| Crystal | Space group | System | Functional | Remark | Result |
|---|---|---|---|---|---|
| RbNaPtBr3F3 | Fm-3m, no. 225 | - | ML-r2SCAN and r2SCAN+rVV10 | - | εs 5.27 |
| SrBiO3 | P2_1/c, no. 14 | vacancy-mediated strontium self-diffusion, ion charge: 2, path: the easiest | ML-HSE06 on a learned potential's paths | - | diffusion barrier 2.01 eV |
| Na5AlO4 | Pmmn | Na migration by the interstitial mechanism, charge: 2, path: the easiest | ML-r2SCAN on a learned potential's paths | - | diffusion barrier 0.34 eV |
| interface of La0.5Y0.5Al0.25Sc0.75O3 with PbTiO3 grown on KTa0.75Nb0.25O3(001) | - | - | an ML model of a dielectric-dependent hybrid + SOC | this method failed a lab check | VBO (first layer relative to the second layer) -1.16 eV |
| amorphous germanium-silicon-antimony-tellurium-sulfur (34 at.% Ge, 16 at.% Si, 13 at.% Sb, 12 at.% Te and 25 at.% S) | - | - | an ML model of a learned potential | - | density 3.97 g/cc |
| Mg4PoSe3 | P-6m2, no. 187 | - | ML-r2SCAN | - | εs 16.8 |
| Te2Se3I | P-1 | (01-1) surface | ML-r2SCAN+rVV10 | - | valence band maximum below the vacuum level 5.58 eV |
| MgNb6O16 | P1, no. 1 | temperature: 300 | ML-r2SCAN | - | average LTC at 300 K excluding isotope scattering, from r2SCAN Boltzmann transport calculations 3.7 W m-1 K-1 |
| Ru | P63/mmc | dilute Sn solute | ML-r2SCAN | - | solution enthalpy referenced to the pure solute element 0.83 eV |
| monolayer PbI2 on graphite | - | - | ML-r2SCAN+rVV10 with HSE06 band edges | this method failed a lab check | ΦBn 0.23 eV |
| Cu6NbO8 | F222, no. 22 | - | ML-r2SCAN+U | - | estimated band-gap energy 0.12 eV |
| Na9Li3Si3GeS8 | P3 | - | ML-r2SCAN+rVV10 | without LO-TO splitting | highest-frequency Γ mode without LO–TO splitting 546 cm⁻¹ |
| film of LaMg2 (110) on CsICl2 (0001), fit 4 | - | - | ML-r2SCAN+rVV10 with HSE06 band edges | this method failed a lab check | ΦBn 0.97 eV |
| interface of GaN with Mg0.375Cd0.25Zn0.375O grown on In0.25Al0.75N(0001) | - | - | ML-HSE06 + SOC | this method failed a lab check | CBO (second layer relative to the first layer) -0.40 eV |
| Bi3TaO7 | C2221 | (010) surface | ML-r2SCAN | - | valence band maximum below the vacuum level 4.99 eV |
| Ba3AgBiO6 | R-3c, no. 167 | at a temperature of 300 K | ML-r2SCAN | - | isotope-pure lattice thermal conductivity (LTC) 1.45 W m-1 K-1 |
| interface of InxAl1−xAs (x = 0.25) with Al0.5625Ga0.4375As0.8125Sb0.1875 grown on InP(001) | - | - | ML-HSE06 + SOC | this method failed a lab check | VBO (first layer relative to the second layer) -0.34 eV |
| Co (0001) bonded to CaO (110) (rock salt type) | - | - | ML-r2SCAN+rVV10 with HSE06 band edges | - | ΦBn 2.04 eV |
| SbTeCl | I212121 | - | ML-HSE06 | - | estimated band-gap energy 1.41 eV |
| largely disordered LaW/amorphous ZrO2, interfacial oxygen 2 nm⁻² | - | - | ML-r2SCAN | a learned potential made the glass; this method failed a lab check | effective work function 3.41 eV |
| VTe2 contact to 1L HfSe2 | - | - | ML-r2SCAN+rVV10 | - | unrelaxed work of adhesion 0.27 J m-2 |
| C20Na20F6O4PS12 | P-1, no. 2 | v_Na⁰ center, Na-rich | ML-r2SCAN+rVV10 | - | formation energy 2.51 eV |
| Gd2FeAlO6 | P2_1/c, no. 14 | - | ML-HSE06 | - | enthalpy of formation -3.06 eV atom⁻¹ |
| NbGe8Bi7Te20RuS2 | P-42m, no. 111 | - | ML-r2SCAN+rVV10 | - | enthalpy of formation -0.12 eV atom⁻¹ |
| SrBi2Ta2O9 | Cmc2_1, no. 36 | C_Bi center, growth conditions most conducive to defect formation | ML-r2SCAN with HSE06 band edges | further charges may be stable | defect formation energy E^f for a mid-gap Fermi level 2.44 eV |
| TiInCu3Pd4Rh2 | P-6m2, no. 187 | (10-10) slab | ML-r2SCAN | - | electron work function 4.66 eV |
| amorphous Ca0.9Mg0.1O1 on GaN | - | - | ML-r2SCAN with hybrid band edges | a learned potential made the glass; this method failed a lab check | CBO (barrier for electrons) 1.04 eV |
| NaHgF3 | Pnma, no. 62 | - | ML-r2SCAN | - | valence-band hole effective mass 2.81 m0 |
| a-Si29.6B9.9O33.3N27.2 | - | - | ML-r2SCAN+rVV10 | a learned potential made the glass | E_form -1.93 eV atom⁻¹ |
| Ca3AuO | C2/m | - | ML-r2SCAN+rVV10 | - | intraband plasma frequency 2.83 eV |
| Ba2Al2O5 | Pbam, no. 55 | (100) slab | ML-r2SCAN+rVV10 | - | surface formation energy 1.04 J m-2 |
| ZrCu3Pd14Ru6 | Cmmm, no. 65 | - | ML-r2SCAN | - | intraband plasma frequency 3.62 eV |